| Formula | Symmetry | Theory | Minimum plasma energy ħω_p [eV] |
|---|---|---|---|
| Al2Au4NiPd | Pnnm, #58 | ML-r2SCAN | 4.85 |
| YSc4AgGe2B | C2 | ML-r2SCAN | 1.42 |
| Ni6MgZn5 | Cmmm | ML-r2SCAN | 5.01 |
| Ca2CrSb3 | P63/mmc | ML-r2SCAN | 1.47 |
| Ga4Ir3La2Sc | P-4m2, #115 | ML-r2SCAN | 2.24 |
| Ir3Sc4SnSr3Ta | P31m, #157 | ML-r2SCAN | 1.13 |
| CoGe2MnTi | I-4m2, #119 | ML-r2SCAN | 2.36 |
| Co4GeHf4In3 | R-3c, #167 | ML-r2SCAN | 1.63 |
| Ag5Mg2Zn5 | C2/m, #12 | ML-r²SCAN+rVV10 | 7.01 |
| Hf2S | P-3m1 | ML-r2SCAN | 3.26 |
| BiGa16Y7 | P6/mmm, #191 | ML-r2SCAN | 3.02 |
| Be15FePd2 | P3m1, #156 | ML-r2SCAN | 2.58 |
| FeGa5PdSr | Imm2, #44 | ML-r2SCAN | 2.66 |
| LaRhZnGe2 | I-4m2 | ML-r2SCAN | 3.62 |
| Au2GeLa | P63/mmc, #194 | ML-r2SCAN | 3.25 |
| In2Mg | I4/mmm | ML-r2SCAN | 8.30 |